Estimated by a model fitted to DFT

{"formula": "ferroelectric orthorhombic HfO2", "case": "Sc on the Hf site next to W substituting for Hf", "xc": "ML-estimated HSE06", "binding energy (positive if they attract) (between neutral defects) [eV]": 3}